amorphous Zn0.6Mg0.4O0.73N0.18 on monolayer MoS2
functional: ML-r²SCAN with hybrid band edges
remark: a learned potential made the glass; this method failed a lab check
conduction-edge offset (insulator relative to the semiconductor): 1.2 eV

4H-SiC/a-B0.6Si0.4S1.24N0.31 interface
functional: ML-r²SCAN with hybrid band edges
remark: a learned potential made the glass; this method failed a lab check
conduction-edge offset (insulator relative to the semiconductor): 2.0 eV

Ge7Sn/a-HfTiO4 interface
functional: ML-r²SCAN with hybrid band edges
remark: a learned potential made the glass; this method failed a lab check
conduction-edge offset (insulator relative to the semiconductor): 2.0 eV

GaN/a-Sn0.7Nb0.3O2.15 interface
functional: ML-r²SCAN with hybrid band edges
remark: a learned potential made the glass; this method failed a lab check
conduction-edge offset (insulator relative to the semiconductor): -0.3 eV